- orthorhombic Sr2WO5 (Pnma): ML-r2SCAN meta-GGA mh 4.2 mₑ
- monoclinic InWO4Br (C2/m): ML-r2SCAN meta-GGA mh 2.76 mₑ